Surrogate-model predictions for real and hypothetical materials (not calculations):

* Si₁₆Ti₁₅.₇Ta₄.₇O₄₀N₂₃.₅ glass: ML-r2SCAN (remark: a learned potential made the glass) per-atom formation energy -2.19 eV/atom
* As₄Sb glass: ML-r2SCAN+D3 (remark: a learned potential made the glass) per-atom formation energy 0.03 eV/atom
* silicon scandium titanium oxide glass (Si₀.₇₄Sc₀.₁₈Ti₀.₀₈O₁.₉₁): ML-r2SCAN (remark: a learned potential made the glass) per-atom formation energy -3.05 eV/atom
* amorphous Al55Se41Sc4 oxide: ML-r2SCAN (remark: a learned potential made the glass) per-atom formation energy -2.46 eV/atom
* amorphous As oxide: ML-r2SCAN (remark: a learned potential made the glass) per-atom formation energy -1.76 eV/atom
* Se-Ge-Sb glass (21 at.% Ge and 16 at.% Sb, balance Se): ML-r2SCAN+D3 (remark: a learned potential made the glass) per-atom formation energy -0.19 eV/atom
* amorphous Si15Ge5Te60Se20: ML-r2SCAN+D3 (remark: a learned potential made the glass) per-atom formation energy -0.04 eV/atom
* Se-Ge-Ta-Ga glass (19 at.% Ge, 14 at.% Ta and 7 at.% Ga, balance Se): ML-r2SCAN+D3 (remark: a learned potential made the glass) per-atom formation energy -0.50 eV/atom